## Co(110) (Fm-3m) on Ta3N5(001) (Cmcm)
ML-r2SCAN+rVV10 results
shortest nearest-neighbour distance across the interface: 1.94 Å

## Pnnm RuAs2(101) on P42/mnm TiO2(110)
ML-r2SCAN+rVV10 results
shortest nearest-neighbour distance across the interface: 1.92 Å

## ThNi2(10-11) (P6/mmm) on Cu2CdSiSe4(110) (Pmn21)
ML-r2SCAN+rVV10 results
shortest nearest-neighbour distance across the interface: 2.35 Å

## Cr(110) (Im-3m) on PbSe(110) (Fm-3m)
ML-r2SCAN+rVV10 results
shortest nearest-neighbour distance across the interface: 2.50 Å

## TaIrTe4(001) (Pmn21) on NiSb(10-10) (P63/mmc), coincidence cell 3
ML-r2SCAN+rVV10 results
shortest nearest-neighbour distance across the interface: 3.25 Å

## ZnTe(110) (F-43m) on SrGd2O4(001) (Pnma), coincidence cell 2
ML-r2SCAN+rVV10 results
shortest nearest-neighbour distance across the interface: 1.94 Å

## Ge3N4(10-10) (P31c) on AgLaOS(001) (P4/nmm)
ML-r2SCAN+rVV10 results
shortest nearest-neighbour distance across the interface: 2.13 Å

## P21/m HfSe3(001) on Pm-3m PbTiO3(110)
ML-r2SCAN+rVV10 results
shortest nearest-neighbour distance across the interface: 3.07 Å

## SrZnO2(101) (Pnma) on AcBr3(10-10) (P63/m)
ML-r2SCAN+rVV10 results
shortest nearest-neighbour distance across the interface: 2.27 Å

## Zr9S2(001) (I41/amd) on La(10-10) (P63/mmc)
ML-r2SCAN+rVV10 results
shortest nearest-neighbour distance across the interface: 2.97 Å

## I41/amd YSi2(001) on Fm-3m Cu(111)
ML-r2SCAN+rVV10 results
shortest nearest-neighbour distance across the interface: 2.24 Å

## P-62m TaN(10-10) on Pm-3m TlCl(110)
ML-r2SCAN+rVV10 results
shortest nearest-neighbour distance across the interface: 2.49 Å